Learned estimates of DFT results for known or invented materials (not simulated directly):

ML-r2SCAN with HSE06's shift predicts that Se<sub>43</sub>Sb<sub>32</sub>Te<sub>25</sub> glass (remark: a learned potential made the glass; this method failed a lab check) has an estimated Tauc gap of 0.9 eV.
an ML model of a dielectric-dependent hybrid with spin–orbit coupling predicts that the Ba<sub>0.5</sub>Pb<sub>0.5</sub>Ti<sub>0.75</sub>Ge<sub>0.25</sub>O<sub>3</sub>–strontium zirconate heterointerface, coherently strained to (001)-oriented Sr<sub>0.5</sub>Pb<sub>0.5</sub>Zr<sub>0.25</sub>Ge<sub>0.75</sub>O<sub>3</sub> (remark: this method failed a lab check) has an electron barrier from the first layer into the second of 2.0 eV.